Estimated by a model fitted to DFT

compound & method & work of separation per unit area [J m-2] \\
\hline
GaSb(100) deposited on cubic CsPbBr$_{3}$(100) & ML-estimated r2SCAN+rVV10 & 0.58 \\
monoclinic MoO$_{2}$(10$\bar{1}$) deposited on Pd(100) & ML-estimated r2SCAN+rVV10 & 1.74 \\